Surrogate-model predictions for known or invented materials (not simulated directly).

[ML-r2SCAN] hexagonal La2GdMgNi4Au3 [P-62m, #189]: cohesive energy = 4.36 eV/atom
[ML-r2SCAN] Al2GeO4(OH)2 [C2/c]: r2SCAN gap without the coupling = 5.16 eV
[ML-r2SCAN] tetragonal DyCu3Mg4O12 [P4_2/mcm, #132]: Young's modulus = 229 GPa
[ML-HSE06] monoclinic AlGa2Te3 [C2/m, #12]: predicted least direct gap = 1.86 eV
[ML-r2SCAN] SrMg4Sc2Cu2 [Aea2]: resistivity times mean free path along worst axis = 24.9 ×10⁻¹⁶ Ω m²
[ML-r2SCAN+rVV10] trigonal K3Bi2Cl9 [P-3m1, #164], neutral chlorine monovacancy (VCl), under chlorine-rich conditions: unrelaxed formation energy = 2.98 eV
[ML-r2SCAN] monoclinic RbZn2Si2AgPt3 [Pc, #7]: reflectance (650 nm) = 53.6 %
[ML-r2SCAN+U] Cr2(AsO4)Cl [P21/m]: predicted least direct gap = 2.02 eV
[ML-r2SCAN + SOC] Rb5H3Cl2 [C2/m]: conduction spin splitting coefficient α = 0.0000 eV Å
[ML-r2SCAN] orthorhombic Zn2(BO3)(OH) [Pbca, #61]: zero point energy = 116 meV/atom
[ML-r2SCAN] Y2Nb [C2/m]: resistivity times mean free path along worst axis = 42.8 ×10⁻¹⁶ Ω m²
[ML-r2SCAN] monoclinic U2PaFeNi7 [C2/m, #12]: absorption of a small sphere in water (400 to 700 nm) = 10.7 μm²/μm³